A fitted model's guesses for real and hypothetical materials (not calculations).

When Zn4GeO6 (P3) is calculated with ML-r2SCAN, the largest harvesting figure is 6.9 GPa.
We ran ML-r2SCAN+rVV10 shifted to the HSE06 gap on C20H18Br4N4O2 (P-1) and found that its refractive index at long wavelengths is 1.9.
When La6YIr2 (C2/m) is calculated with ML-r2SCAN, the states at Fermi level is 1.0 per eV per atom.
We ran ML-r2SCAN with HSE06's shift on amorphous Te–Nb–O (23.3 at.% Te, 8.6 at.% Nb and 68.1 at.% O) (remark: a learned potential made the glass; this method failed a lab check) and found that its refractive index at 633 nm is 2.20.
When LaTi2Ge2 (I4/mmm) is calculated with ML-r2SCAN, the elastic constant (C44) is 63 GPa.
We ran ML-r2SCAN+U on Y3Co4PO13 (P1) (at 300 K) and found that its lattice thermal conductivity in 100 nm grains is 1.7 W/(m K).
We ran ML-HSE06 on Ca14H12Ag2O6Zn (C2/c) and found that its estimated least direct gap is 1.5 eV.
When CsRbTe3 (Fmmm) is calculated with ML-r2SCAN, the r2SCAN gap without the coupling is 0.8 eV.